Machine-learning estimates, not calculations

monoclinic HfO2 (P21/c), Ti on Hf's site next to interstitial Co
functional: ML-predicted HSE06
remark: shallow levels aren't counted
ε(0/1-) − Ev: 4.31 eV